Calculated results with some random noise added

Zn on Ga's site next to interstitial Li in zinc-blende GaAs (F-43m) was studied in approximate hybrid DFT (HSE06), where its binding energy (positive if they attract) (Fermi level at the conduction band's bottom) equals 0.33 eV.
Sr on Hf's site next to interstitial H in HfO2 (Pca21) was studied in approximate hybrid DFT (HSE06) (remark: the host may rearrange around Sr_Hf–H_i(+1)), where its binding energy (positive if they attract) (Sr_Hf(0) + H_i(+1) → Sr_Hf–H_i(+1)) equals 0.34 eV.